{"compound": "LiLaTiO4", "space_group": "P4/nmm", "method": "ML-HSE06, on the structure from r²SCAN+U", "electronic contribution to the dielectric constant": 4.18}